BaSrGaTaO6 (#129), (001) face | ML-DFT-r2SCAN | surface energy: 1.19 J/m2
ditantalum boride/InAlAs2(001) Schottky junction | ML-r²SCAN with HSE06 band edges (remark: this method failed a lab check) | Schottky barrier Φn: 0.58 eV
InFe3CoB3Pb4O16 (#62), (010) face, from the bulk band edges | ML-DFT-HSE06 | ionization energy: 6.11 eV
PdGeAs2 (#19), (100) face | ML-r²SCAN+rVV10 | surface energy: 0.91 J/m2